Estimated by a model fitted to DFT

## film of FeCo(110) on BaMg$_2$Bi$_2$(10$\bar{1}$1)
ML-r2SCAN+rVV10 results
remark: this method failed a lab check: work of separation
interfacial work of separation: 1.55 J/m²

## P42/mnm Ti2N(111) on R3m InSe(0001)
ML-r2SCAN+rVV10 results
remark: this method failed a lab check: work of separation
interfacial work of separation: 2.09 J/m²

## P42/mnm FeGa3(101) on Cmcm NaAlF4(010)
ML-r2SCAN+rVV10 results
interfacial work of separation: 0.33 J/m²

## film of Pt(100) on Ni$_3$Si(100)
ML-r2SCAN+rVV10 results
interfacial work of separation: 5.03 J/m²

## film of SrY$_2$O$_4$(001) on TiS$_3$(001)
ML-r2SCAN+rVV10 results
interfacial work of separation: 0.53 J/m²

## film of PdHg(111) on SnO(001)
ML-r2SCAN+rVV10 results
remark: this method failed a lab check: work of separation
interfacial work of separation: 1.29 J/m²

## film of ZnCr$_2$O$_4$(111) on Mg$_2$GeO$_4$(111)
ML-r2SCAN+rVV10 results
interfacial work of separation: 2.93 J/m²

## rock salt-type HfC(001)–CoAl(110) interface
ML-r2SCAN+rVV10 results
remark: this method has passed no lab check, and failed one on pairs that react
interfacial work of separation: 2.67 J/m²

## film of ZrPtGe(100) on Au$_2$O$_3$(110)
ML-r2SCAN+rVV10 results
remark: this method failed a lab check: work of separation
interfacial work of separation: 6.43 J/m²

## film of Cu$_6$Sn$_5$(100) on NiAl(110)
ML-r2SCAN+rVV10 results
interfacial work of separation: 2.1 J/m²

## R-3m B6O(0001) on R-3 CaSnO3(0001)
ML-r2SCAN+rVV10 results
interfacial work of separation: 0.65 J/m²

## P63/mmc MnTe(10-10) on Fm-3m BaS(100)
ML-r2SCAN+rVV10 results
interfacial work of separation: 0.34 J/m²

## film of TaO$_2$(101) on Ti$_3$Ge(101)
ML-r2SCAN+rVV10 results
interfacial work of separation: 3.08 J/m²

## P212121 Ag2SiO3(011) on Fm-3m NaI(110)
ML-r2SCAN+rVV10 results
interfacial work of separation: 1.1 J/m²

## film of Nb$_3$Te$_4$(10$\bar{1}$0) on ScB$_{12}$(110)
ML-r2SCAN+rVV10 results
interfacial work of separation: 2.38 J/m²

## I4/mmm Ba4Sb2O(101) on Fddd SrN6(011)
ML-r2SCAN+rVV10 results
interfacial work of separation: 0.44 J/m²

## Pm-3m CoGa(110) on P63/mmc Zn(0001)
ML-r2SCAN+rVV10 results
interfacial work of separation: 2.09 J/m²

## anti-rutile-type Ti$_2$N(101)–Ir(001) interface
ML-r2SCAN+rVV10 results
remark: this method has passed no lab check, and failed one on pairs that react
interfacial work of separation: 4.6 J/m²

## film of TaN(10$\bar{1}$0) [P$\bar{6}$m2] on TaSe$_3$(001)
ML-r2SCAN+rVV10 results
interfacial work of separation: 0.43 J/m²

## film of TiSe$_2$(0001) on NiBr$_2$(0001)
ML-r2SCAN+rVV10 results
remark: this method failed a lab check: work of separation
interfacial work of separation: 0.3 J/m²

## film of TiAl$_3$(112) on SnSb$_2$Te$_4$(0001)
ML-r2SCAN+rVV10 results
remark: this method failed a lab check: work of separation
interfacial work of separation: 1.02 J/m²

## film of Fe(111) on PbS(111)
ML-r2SCAN+rVV10 results
remark: this method failed a lab check: work of separation
interfacial work of separation: 1.79 J/m²

## B-terminated rhombohedral MoB2-type MoB$_2$(0001)–Al(111) interface
ML-r2SCAN+rVV10 results
remark: this method has passed no lab check, and failed one on pairs that react
interfacial work of separation: 2.48 J/m²

## film of Ho(0001) on Ni$_2$Ge(001)
ML-r2SCAN+rVV10 results
interfacial work of separation: 3.91 J/m²